Machine-learning estimates, not calculations

We ran ML-HSE06 on the first-neighbour pair formed by a single Y atom replacing Hf and F substituting for O in hafnon (HfSiO4) and found that its binding energy (positive if they attract) (F_O(-1) + Y_Hf(-1) → F_O–Y_Hf(-2)) is -0.22 eV.

When the Li-on-Zr substitution in the first coordination shell of B occupying one Hf site in Hf0.5Zr0.5O2 in hafnia's polar orthorhombic form, with Hf and Zr in alternate (001) planes is calculated with ML-HSE06, the binding energy (positive if they attract) (between neutral defects) is 1.46 eV.